Rough figures, taken from calculations and perturbed at random

approximate HSE run on rutile germanium dioxide in P42/mnm, N-F pair (NO–FO) (remark: F_O–N_O(+4) may not be converged) finished: (+4/+1) transition level below the conduction band = 3.8 eV
approximate HSE run on 2H-WSe2 in P63/mmc, Nb on W's site next to a vacancy of W finished: (-2/-3) triple acceptor level below the conduction band = 0.48 eV